Properties predicted by machine learning for possibly hypothetical materials (not calculations)

Crystal & Method & Remark & Work per unit area to separate the interface into two free surfaces [J/m2] \\
\hline
R$\bar{3}$m Bi$_{4}$Se$_{3}$ (0001) covered by Im$\bar{3}$m Li (111) & ML-r²SCAN+rVV10 & this method failed a lab check & 1.82 \\
R-3m Ba3P2O8(0001) on F-43m ZnS(110) & ML-r²SCAN+rVV10 & this method failed a lab check & 0.23 \\
Pm$\bar{3}$m BaSnO$_{3}$ (100) covered by Pca2$_{1}$ PtGeSe (010), coincidence cell 3 & ML-r²SCAN+rVV10 & this method failed a lab check & 0.68 \\
P4$_{2}$/mnm SnO$_{2}$ (101) covered by Fm$\bar{3}$m HfB$_{12}$ (100), coincidence cell 3 & ML-r²SCAN+rVV10 & this method failed a lab check & 3.36 \\
Fd$\bar{3}$m Ge (100) covered by R$\bar{3}$m TlSbTe$_{2}$ (10$\bar{1}$4) & ML-r²SCAN+rVV10 & this method failed a lab check & 1.02 \\
I4$_{1}$/a HfGeO$_{4}$ (001) covered by P6$_{3}$/mmc BaAgSb (10$\bar{1}$0) & ML-r²SCAN+rVV10 & this method failed a lab check & 0.45 \\
Pm$\bar{3}$m BaSnO$_{3}$ (110) covered by Im$\bar{3}$m Mo (110), coincidence cell 2 & ML-r²SCAN+rVV10 & this method failed a lab check & 2.77 \\
P4/mmm Ba$_{2}$Nb$_{5}$O$_{9}$ (001) covered by P$\bar{4}$m2 Ga$_{2}$AsP (001) [zincblende (100)] & ML-r²SCAN+rVV10 & this method failed a lab check & 1.30 \\
F$\bar{4}$3m InSb (100) covered by Pn$\bar{3}$m Cu$_{2}$O (110), coincidence cell 2 & ML-r²SCAN+rVV10 & this method failed a lab check & 1.47 \\
Fd$\bar{3}$m Ge (111) covered by P2$_{1}$/c XeF$_{3}$ (010) & ML-r²SCAN+rVV10 & this method failed a lab check & 2.69 \\
P6$_{3}$mc ZnO (11$\bar{2}$0) covered by R$\bar{3}$m Ca$_{2}$PI (0001) & ML-r²SCAN+rVV10 & this method failed a lab check & 0.32 \\
Pm$\bar{3}$n Nb$_{3}$Te (100) covered by Pmmn Cu$_{3}$Sn (001) & ML-r²SCAN+rVV10 & this method failed a lab check & 2.78 \\
F$\bar{4}$3m AlAs (100) covered by Fm$\bar{3}$m NaBr (100) & ML-r²SCAN+rVV10 & this method failed a lab check & 0.47 \\
Pnma Ca2Si(100) on P63/mmc Lu(0001) & ML-r²SCAN+rVV10 & this method failed a lab check & 1.60 \\
I$\bar{4}$2d CuGaSe$_{2}$ (103) covered by Pm$\bar{3}$m CoAl (110) & ML-r²SCAN+rVV10 & this method failed a lab check & 1.78 \\
I4$_{1}$/amd ScVO$_{4}$ (110) covered by Fm$\bar{3}$m NaCl (110) & ML-r²SCAN+rVV10 & this method failed a lab check & 0.53 \\